Estimates for ideal, clean interfaces

| formula | method | remark | result |
|---|---|---|---|
| Mg₂Si(110) grown on BaHCl(001) | ML-predicted r2SCAN+rVV10 | - | work of interfacial separation 0.58 J m-2 |
| Y₃TaO₇(110) grown on Na₂O(111) | ML-predicted r2SCAN+rVV10 | - | work of interfacial separation 1.16 J m-2 |
| Au(111) on Li3PO4(110) (lithiophosphate structure) | ML-predicted r2SCAN+rVV10 | this method failed a lab check: a work of adhesion's change between two substrates | work of separation (WoS) 0.48 J m-2 |
| P42/mnm MoO2(001) on P6/mmm LaZn5(11-21) | ML-predicted r2SCAN+rVV10 | - | work of interfacial separation 1.97 J m-2 |
| LuIr₂(110) grown on ZrSi₂(010) | ML-predicted r2SCAN+rVV10 | - | work of interfacial separation 4.9 J m-2 |
| ScAlO₃(100) grown on CoAl₂O₄(110) | ML-predicted r2SCAN+rVV10 | - | work of interfacial separation 1.9 J m-2 |
| Pbam Ru5Si3(110) on Im-3m W(110) | ML-predicted r2SCAN+rVV10 | - | work of interfacial separation 5.13 J m-2 |
| Ce(111) on top of Mo₅Si₃(101) (W5Si3 structure) | ML-predicted r2SCAN+rVV10 | this method has passed no lab check, and failed one on pairs that react | work of separation (WoS) 3.41 J m-2 |
| ScPdSb(110) grown on Mg₂Ge(110) | ML-predicted r2SCAN+rVV10 | - | work of interfacial separation 1.99 J m-2 |
| SrSn(010) grown on YTaO₄(001) | ML-predicted r2SCAN+rVV10 | this method failed a lab check: work of separation | work of interfacial separation 0.91 J m-2 |
| Pm-3m Sr3SnO(100) on Fm-3m NaI(100) | ML-predicted r2SCAN+rVV10 | this method failed a lab check: work of separation | work of interfacial separation 0.44 J m-2 |
| LuRh₂(110) grown on TiAl₃(001) | ML-predicted r2SCAN+rVV10 | - | work of interfacial separation 4.36 J m-2 |